Machine-learning estimates (not simulated directly)

| Formula | Symmetry | System | Theory | Remark | Result |
|---|---|---|---|---|---|
| Ge2SeS | P21/m | interstitial H, in the growth that favours it most | ML-r2SCAN+rVV10 with HSE06 band edges | further charges may be stable | ΔEf(q = +1) with the Fermi energy at the VBM 0.9 eV |
| tetragonal ThOSe | P4/nmm, tetragonal | - | ML-r2SCAN shifted to the HSE06 gap | - | predicted energy difference ΔE (absorption onset minus band gap) 0.73 eV |